HfRhSb [F-43m] was studied in ML-r2SCAN, quasi-harmonic to first order, where its αV/3 at 300 K (r2SCAN) equals 7.3 ppm/°C.
Within ML-r2SCAN, quasi-harmonic to first order, tetragonal Mg2BPN4 [I-4] is found to have an αV/3 at 300 K (r2SCAN) of 4.0 ppm/°C.
Within ML-r2SCAN, quasi-harmonic to first order, orthorhombic MnVSbO6 [Pbcn] is found to have an αV/3 at 300 K (r2SCAN) of 6.7 ppm/°C.
cubic La2HgS4 [Fd-3m] was studied in ML-r2SCAN+rVV10, quasi-harmonic to first order, where its αV/3 at 300 K (r2SCAN) equals 7.5 ppm/°C.
monoclinic Ti9Zn9Si2Ru [Cm] was studied in ML-r2SCAN, where its average linear thermal expansion coefficient at 300 K equals 10.8 ppm/°C.
Within ML-r2SCAN, quasi-harmonic to first order, TiVTeAsO8 [P21] is found to have an αV/3 at 300 K (r2SCAN) of 9.9 ppm/°C.
tetragonal ZnN2 [I4122] was studied in ML-r2SCAN+rVV10, where its average linear thermal expansion coefficient at 300 K equals 10.5 ppm/°C.
Within ML-r2SCAN+rVV10, tetragonal BaNa2S2 [I41/amd] is found to have an average linear thermal expansion coefficient at 300 K of 19.6 ppm/°C.
ScCr4N6 [P42/mnm] was studied in ML-r2SCAN, quasi-harmonic to first order, where its αV/3 at 300 K (r2SCAN) equals 6.7 ppm/°C.
Within ML-r2SCAN, quasi-harmonic to first order, orthorhombic Ti2Pt2B3 [Cmcm] is found to have an αV/3 at 300 K (r2SCAN) of 7.7 ppm/°C.
Within ML-r2SCAN, quasi-harmonic to first order, hexagonal Zr3TiAl3 [P6mm] is found to have an αV/3 at 300 K (r2SCAN) of 8.1 ppm/°C.
monoclinic CoCuO2 [C2/c] was studied in ML-r2SCAN, where its average linear thermal expansion coefficient at 300 K equals 7.7 ppm/°C.
orthorhombic Ba3Fe4Ge2Al2 [Immm] was studied in ML-r2SCAN, quasi-harmonic to first order, where its αV/3 at 300 K (r2SCAN) equals 14.3 ppm/°C.
LuIrIn [P-62m] was studied in ML-r2SCAN, where its average linear thermal expansion coefficient at 300 K equals 10.7 ppm/°C.
Within ML-r2SCAN, quasi-harmonic to first order, Sr5V2Ga2S14 [R-3m] is found to have an αV/3 at 300 K (r2SCAN) of 18.4 ppm/°C.
monoclinic Al4SbNb3O16 [P2] was studied in ML-r2SCAN, quasi-harmonic to first order, where its αV/3 at 300 K (r2SCAN) equals 5.1 ppm/°C.